* monoclinic Mo₇N₁₆Ti₈W (Pm): ML-r2SCAN meta-GGA formation energy from the elements -1.21 eV atom⁻¹